Estimated by a model fitted to DFT

| crystal | theory | remark | result |
|---|---|---|---|
| CoAl(110) on NbO(110) (niobium monoxide structure) | estimated r²SCAN+rVV10 | this method has passed no lab check, and failed one on pairs that react | work of separation (WoS) 2.93 J/m^2 |
| cubic K₂O(110) covered by tetragonal ZnGeAs₂(110) | estimated r²SCAN+rVV10 | - | work of interfacial separation 1.25 J/m^2 |
| cubic AlP(100) covered by orthorhombic PtSi(011) | estimated r²SCAN+rVV10 | this method failed a lab check: work of separation | work of interfacial separation 1.96 J/m^2 |
| hexagonal Dy(101̄0) covered by orthorhombic PtGe(001) | estimated r²SCAN+rVV10 | - | work of interfacial separation 3.66 J/m^2 |
| α-CaF₂(110) covered by orthorhombic BaB₂Se₆(001) | estimated r²SCAN+rVV10 | - | work of interfacial separation 0.41 J/m^2 |
| P4mm BaTiO3(100) on I-43d Sc4C3(110) | estimated r²SCAN+rVV10 | - | work of interfacial separation 2.77 J/m^2 |
| hexagonal CaAgAs(0001) covered by trigonal TiSe₂(0001) | estimated r²SCAN+rVV10 | this method failed a lab check: work of separation | work of interfacial separation 0.82 J/m^2 |
| cubic InP(100) covered by cubic AlAs(110) | estimated r²SCAN+rVV10 | - | work of interfacial separation 1.19 J/m^2 |
| monoclinic Sr₂Ru₃O₁₀(100) covered by rutile-type RuO₂(101) | estimated r²SCAN+rVV10 | - | work of interfacial separation 1.21 J/m^2 |
| AgMg(110) on La₂SiO₅(100) | estimated r²SCAN+rVV10 | this method failed a lab check: a work of adhesion's change between two substrates | work of separation (WoS) 0.98 J/m^2 |
| Pm-3m SmRh(111) on R-3 BiI3(0001) | estimated r²SCAN+rVV10 | this method failed a lab check: work of separation | work of interfacial separation 1.42 J/m^2 |
| Fm-3m Ag(111) on Pbam Y4C5(010) | estimated r²SCAN+rVV10 | - | work of interfacial separation 1.87 J/m^2 |